crystal  symmetry  method  result
KLiCdF4  P3m1  ML-r2SCAN meta-GGA  hole mass 4.5 m_e
Na4Li4Mg8AsP7  P-1  ML-r2SCAN meta-GGA  hole mass 1.06 m_e
C20H18CdN2O10  P-1, #2  ML-r2SCAN+rVV10  hole mass 12.0 m_e
NaPa2UO8  F222, #22  ML-r2SCAN meta-GGA  hole mass 21.9 m_e
BaInBi  P3m1, #156  ML-r2SCAN+rVV10  hole mass 0.222 m_e
Cs3NpBr6  P21/c, #14  ML-r2SCAN+rVV10  hole mass 35 m_e
Pr2Ho9LuO18  Cmc21, #36  ML-r2SCAN meta-GGA  hole mass 4.9 m_e
RbCeS2  R-3m, #166  ML-r2SCAN+rVV10  hole mass 46 m_e
BaSi2Ge2B2O12  P-3, #147  ML-r2SCAN meta-GGA  hole mass 4.4 m_e
RbPdGaF6  P312  ML-r2SCAN meta-GGA  hole mass 43 m_e
SrCo(PO4)2  R-3, #148  ML-r2SCAN+U  hole mass 4.3 m_e
C9H8O2S  P21, #4  ML-r2SCAN+rVV10  hole mass 6.9 m_e
Cs2TlAs  Amm2, #38  ML-r2SCAN+rVV10  hole mass 1.48 m_e
Rb4Ca3H10  I4/mmm, #139  ML-r2SCAN meta-GGA  hole mass 2.80 m_e
Ag2HgSiTe2Se2  Fmm2, #42  ML-HSE06 + SOC  hole mass 0.47 m_e
Ba7Ca4Mg7H36  P21, #4  ML-r2SCAN meta-GGA  hole mass 2.49 m_e
CsAgCu2Se2  C2/m  ML-r2SCAN+rVV10  hole mass 0.66 m_e
K6BrCl5  C2/m, #12  ML-r2SCAN+rVV10  hole mass 4.8 m_e
TlCaLaCl6  P-31c, #163  ML-r2SCAN+rVV10  hole mass 1.13 m_e
Li2Nb2Co5O15  P3112, #151  ML-r2SCAN meta-GGA  hole mass 7.2 m_e
Rb4NaLiAl2H12  P-1, #2  ML-r2SCAN meta-GGA  hole mass 2.86 m_e
CsRbSn2As2  P3m1, #156  ML-r2SCAN+rVV10  hole mass 0.36 m_e
Cs4ScPa2In3Se12  Cc, #9  ML-HSE06 with spin-orbit coupling where it matters, averaged at 300 K, over all directions  mean hole mass in HSE06 13.2 mₑ
Sm8Pa8Nb7CdO48  I213, #199  ML-r2SCAN+U  hole mass 12.7 m_e